Compound & Method & Interface dipole [eV] \\
\hline
Cmcm SrSn(010) on Pnma GdAlO3(100) & ML-r²SCAN+rVV10 & -0.6 \\
rhombohedral MoS2(0001) grown on InP(100), coincidence cell 2 & ML-r²SCAN+rVV10 & 0.0 \\
cubic ZrO2(111) grown on WSe2(0001) & ML-r²SCAN+rVV10 & 0.1 \\
Ge2ON2(110) grown on trigonal SiO2(01-11) & ML-r²SCAN+rVV10 & -1.8 \\
KLaTe2(0001) grown on Ca4Sb2O(001), coincidence cell 2 & ML-r²SCAN+rVV10 & -1.1 \\
cubic SrZrO3(100) grown on Mg3NF3(100) & ML-r²SCAN+rVV10 & -0.4 \\
Sr2GeSe4(010) grown on WSe2(0001), coincidence cell 2 & ML-r²SCAN+rVV10 & -0.1 \\
TaBO4(100) grown on B1 MgTe(100) & ML-r²SCAN+rVV10 & 0.3 \\